A fitted model's guesses.

We ran ML-r2SCAN meta-GGA on Pt3CaO4 in P-42m and found that its formation energy is -1.16 eV per atom. We ran ML-r2SCAN meta-GGA on Ga11Ru4Cd in P312 and found that its estimated band gap is 0.00 eV. We ran ML-HSE06 hybrid DFT on Ni5Ge3PbO13 in P-1 and found that its electronic permittivity is 4.11. We ran ML-r2SCAN meta-GGA on glassy Co–Nb (79 at.% Co and 21 at.% Nb) (remark: a learned potential made the glass) and found that its formation energy is 0.08 eV/atom. We ran ML-r²SCAN+rVV10 with HSE06 band edges on the C_S defect in InCdPS in R3m (remark: further charges may be stable) and found that its transition level above valence band (0/-1) is 0.40 eV. When AlCsPH in P6_3mc is calculated with ML-r2SCAN meta-GGA, the shear modulus is 22.4 GPa. When RhPd7Ga8Sc16 in R-3m is calculated with ML-r2SCAN meta-GGA, the estimated band gap is 0.00 eV. We ran ML-r2SCAN meta-GGA on NbPu2LiCsO10 in R3m and found that its electron effective mass is 6.1 electron masses. We ran ML-r²SCAN with HSE06's shift on TaAlScOx glass (Ta:Al:Sc = 86:8:6) (remark: a learned potential made the glass; this method failed a lab check) and found that its estimated Tauc gap is 4.72 eV. When Co3Cr2Al6I2Cl26 in P2_1 (temperature: 300 K) is calculated with ML-r²SCAN+U+rVV10, the isotopically pure lattice thermal conductivity is 0.63 W/(m K). We ran ML-r²SCAN+rVV10 on the Ir(111)/ML PdS2 contact and found that its unrelaxed work of separation is 1.95 J/m². When Si(110) covered by WTe2(001) is calculated with ML-r²SCAN+rVV10 (remark: this method failed a lab check), the work of separation is 0.51 J/m². When Fm-3m NdSb(100) on P42/mnm RuIn3(100) is calculated with ML-r²SCAN+rVV10 with HSE06 band edges (remark: this method failed a lab check; 4f levels left out), the electron barrier is 0.29 eV. We ran ML-r²SCAN+rVV10 on Cs4TlSbCl12 in Cc and found that its electron effective mass is 1.42 electron masses. We ran ML-HSE06 with spin-orbit coupling where it matters, over all directions on CdTaBaRbTeS4 in P-1 and found that its electron effective mass is 1.26 electron masses. We ran ML-r2SCAN meta-GGA on Si-Al-Ti-O-N glass (cation ratio Si:Al:Ti = 88:9:3, N/(N+O) = 0.3) (remark: a learned potential made the glass) and found that its formation energy is -2.28 eV/atom. We ran an ML model of a dielectric-dependent hybrid+SOC on the SrZrxHf1−xO3 (x = 0.5)/KTaxSb1−xO3 (x = 0.25) interface, pseudomorphic on SrTiO3(001) (remark: this method failed a lab check) and found that its hole barrier from the first layer into the second is 0.33 eV. When a VPt contact to GaP(110) is calculated with ML-r2SCAN meta-GGA, the interface energy is 0.84 J/m². When Ti5CS4 in R-3m is calculated with ML-r2SCAN meta-GGA, the shear modulus is 101 GPa. When ReCs2IBr5 in I4mm is calculated with ML-r²SCAN+rVV10, the hole mass is 1.93 m_e. When the (11-1) surface plane of Zn2CuNH2O in P-1 (from the bulk band edges) is calculated with ML-r²SCAN+rVV10, the ionization energy is 4.57 eV. We ran ML-r2SCAN meta-GGA on Y2CaN2 in Pc and found that its bulk modulus is 77 GPa. We ran ML-r2SCAN meta-GGA on CoFe3Sc2 in P-43m and found that its plasma frequency is 3.31 eV. When crystalline Zr3ScC4 on amorphous Al2O3 with 4.5 O/nm² between them is calculated with ML-r2SCAN meta-GGA (remark: a learned potential made the glass), the unrelaxed work of separation is 2.69 J/m². We ran ML-r²SCAN+rVV10 with HSE06 band edges on YGe(001) on a trigonal La2O3(0001) substrate (remark: this method failed a lab check) and found that its electron barrier is 1.47 eV. We ran ML-r²SCAN+rVV10 on amorphous B63Nb22Ni15 oxynitride with 20% N (remark: a learned potential made the glass) and found that its density is 3.28 g/cm³. We ran ML-r2SCAN meta-GGA on MgAlSi in P4/nmm and found that its plasma frequency is 6.27 eV. When Au(100) on a PbBr2(001) substrate is calculated with ML-r²SCAN+rVV10 with HSE06 band edges (remark: this method failed a lab check), the electron barrier is 1.25 eV. When amorphous Sn68Si32 oxide is calculated with ML-r2SCAN meta-GGA (remark: a learned potential made the glass), the static dielectric constant is 10.6. When a TiPt3 contact to Cd2SeTe(001) is calculated with ML-r²SCAN with HSE06 band edges (remark: this method failed a lab check), the electron barrier is 0.19 eV. When the InxGa1−xAs (x = 0.3125)/In0.5625Ga0.4375As0.8125Sb0.1875 interface, pseudomorphic on In0.375Al0.625As(001) is calculated with ML-HSE06+SOC (remark: this method failed a lab check), the hole barrier from the first layer into the second is -0.30 eV. We ran ML-r²SCAN+U on Li5CrBr2Cl6 in Cmmm and found that its formation energy is -1.80 eV per atom.